Machine-learning estimates, not calculations

Compound; Method; Remark; Work of separation [J/m²]
W(110) [Im-3m] on a trigonal Ge2As2Te5(0001) substrate; surrogate r²SCAN+rVV10; this method failed a lab check: work of separation; 2.01
Ti(0001) on top of LaAlO3(10−14); surrogate r²SCAN+rVV10; this method failed a lab check: a work of adhesion's change between two substrates; 2.56
Ce(001) on top of HfSi(210); surrogate r²SCAN+rVV10; this method has passed no lab check, and failed one on pairs that react; 2.46
Fm-3m Pb(111) on P63mc BeO(0001)A; surrogate r²SCAN+rVV10; this method failed a lab check: work of separation; 0.56